crystal; space group; method; valence-band separation E_v1 − E_v2 [eV]
Sr2Ga2SiO7; P21; ML-r²SCAN; 0.005